Q: What does ML-r²SCAN give for Ag$_4$As$_8$Cu$_4$Sr$_5$ (I4/mmm, no. 139)?
A: The reflectance at 550 nm is 34.1 %.

Q: What does ML-r²SCAN give for La6CoPdNi2 (R3)?
A: The reflectance at 550 nm is 56.4 %.

Q: What does ML-r²SCAN give for Ga$_{15}$Mg$_7$Ni$_8$SmY$_7$ (Imm2, no. 44)?
A: The reflectance at 550 nm is 54.7 %.

Task: estimate the ML-r²SCAN result for OSb$_4$Sc$_8$SnTe$_2$ (P6$_3$/mmc, no. 194).
Answer: reflectance at 550 nm 40.0 %